Source of all values: a machine-learned model estimating the named method's output, not calculations or measurements. Some random noise has been added.

In estimated r2SCAN, the dopant segregation energy associated with an extra Pt atom between lattice sites at the boundary between SiGe(110) and a film of Pt (remark: an idealized interface) is -2.49 eV.
The best-site segregation energy (interface minus semiconductor interior) obtained with estimated r2SCAN for an interstitial Ag atom at the buried interface of TiCu-covered Si(001) (remark: an idealized interface) is -2.34 eV.
System: the As-on-Si substitution at the Rh2Si/SiGe(001) interface (remark: an idealized interface); functional: estimated r2SCAN; interface segregation energy: about -0.7 eV.
The estimated r2SCAN value of the segregation energy (best interface site versus semiconductor bulk, negative values favour pile-up) for the Ni interstitial at the interface of Ta3Sn on Si(110) (remark: an idealized interface) is -2.19 eV.
Applied to the C_Si substitutional defect located at the Si(111)/Ir2Si (Co2Si type) boundary (remark: an idealized interface), estimated r2SCAN gives the interfacial segregation energy as -0.6 eV.
Result for interstitial Hf at the junction of TaC and SiGe(110) (remark: an idealized interface), estimated r2SCAN level, segregation energy (dopant energy at the best interface site minus that inside the semiconductor): about -3.8 eV.
Estimated r2SCAN puts the dopant segregation energy for the W (bcc)/Si(001) heterointerface hosting a substitutional Se atom (remark: an idealized interface) at about -1.89 eV.
The entry for an interface between Y and Si(111) containing the Nb_i defect (remark: an idealized interface) records the estimated r2SCAN interfacial segregation energy (energy at the preferred interface site, taking the semiconductor interior as zero) as about -1.19 eV.
Based on estimated r2SCAN, the segregation energy (dopant energy at the best interface site minus that inside the semiconductor) for an extra W atom between lattice sites at the RhSi/SiGe(001) interface (remark: an idealized interface) is estimated at -2.30 eV.
Going by estimated r2SCAN, the minimum segregation energy (interface minus semiconductor interior, at the most favourable site) for the Hf5Si3 (Mn5Si3 type)/Ge(110) interface with the Ti interstitial (remark: an idealized interface) should be -3.0 eV.
The entry for a substitutional Sn atom at the interface of Ca (fcc) on Si(001) (remark: an idealized interface) records the estimated r2SCAN interfacial segregation energy as about -1.5 eV.
For an extra Li atom between lattice sites where HfIr3 (relaxed from COD 1522740) meets Si(111) (remark: an idealized interface), we find the estimated r2SCAN minimum segregation energy (interface minus semiconductor interior, at the most favourable site) to be about -1.16 eV.
The segregation energy per atom (most stable interface position minus a position inside the semiconductor) for interstitial Al at the interface of Ge(110) with an overlayer of Zr5Ge3 (remark: an idealized interface), according to estimated r2SCAN, is -2.3 eV.
When the Zn_Si substitutional defect at the interface of SiGe(110) with an overlayer of Ti3Rh5 (remark: an idealized interface) is treated with estimated r2SCAN, the dopant segregation energy (positive if the dopant prefers the semiconductor interior to every interface site) is -1.1 eV.
The estimated r2SCAN functional places the minimum segregation energy (interface minus semiconductor interior, at the most favourable site) for As substituting for Si at the junction of Rh (fcc) and SiGe(001) (remark: an idealized interface) at about -0.6 eV.
We consider the amorphous SnO2/Si(001) interface with the Mg-on-Si substitution (remark: an idealized interface; a learned potential made the glass), for which the estimated r2SCAN segregation energy per dopant atom is -4.0 eV.
Checked the estimated r2SCAN dopant segregation energy for the Sn_Si substitutional defect at the Si(001) face beneath a layer of Ti2AlN (remark: an idealized interface) and got -0.6 eV.
